Machine-learning estimates, not calculations

| crystal | theory | remark | work of separation [J/m²] |
|---|---|---|---|
| orthorhombic Ca2SnO4(010)/perovskite GdGaO3(001) interface | ML-estimated r²SCAN+rVV10 | - | 2.5 |
| P63/mmc Zr2InN(0001) on Pnma YScO3(100) | ML-estimated r²SCAN+rVV10 | this method failed a lab check: work of separation | 2.3 |
| trigonal Co2AlSi2(11-20)/orthorhombic AlTaO4(010) interface | ML-estimated r²SCAN+rVV10 | this method failed a lab check: work of separation | 1.3 |
| bcc Ta(110)/rhombohedral KSmS2(10-14) interface | ML-estimated r²SCAN+rVV10 | this method failed a lab check: work of separation | 1.6 |